| Formula | Symmetry | Method | Remark | Result |
|---|---|---|---|---|
| RuAl(110) deposited on FeB-type TiSi(110) | - | ML-r2SCAN+rVV10 | this method failed a lab check | work of separation 3.66 J/m² |
| Fm-3m CaO(100)/Pm-3m CsHgF3(100) | - | ML-r2SCAN+rVV10 with HSE06 band edges | - | valence offset (film less substrate) 0.81 eV |
| FrRb2Au3Sb2 | R-3m | ML-r2SCAN meta-GGA | - | electronic permittivity by r2SCAN 8.00 |
| As2Ca2Zn | No. 167 | ML-r2SCAN+rVV10 | without LO-TO splitting | highest zone-center phonon frequency 255 cm-1 |
| Pd(001) on AlN(10−10) (wurtzite structure) | - | ML-r2SCAN+rVV10 | this method failed a lab check | work of separation 2.68 J/m² |
| AgGa7Gd8O24 | No. 2 | ML-r2SCAN meta-GGA | - | estimated band gap 0.76 eV |
| Cl6CuHRb2 | No. 139 | ML-r2SCAN+D4 | - | formation energy -1.32 eV/atom |
| K8Hf4MgCd3Te16 | C2/c | ML-r2SCAN meta-GGA | - | electronic permittivity by r2SCAN 6.33 |
| ordered Hf0.75Ti0.25S2 | No. 166 | ML-r2SCAN+rVV10 | without LO-TO splitting | highest zone-center phonon frequency 341 cm-1 |
| MgO8P2Zr | No. 62 | ML-r2SCAN meta-GGA | - | estimated band gap 4.69 eV |
| Co2Sn4SrZn4 | No. 71 | ML-r2SCAN meta-GGA | - | formation energy -0.09 eV/atom |
| Co(10-10)–1L SnO interface | - | ML-r2SCAN+rVV10 | - | unrelaxed work of separation 1.62 J/m² |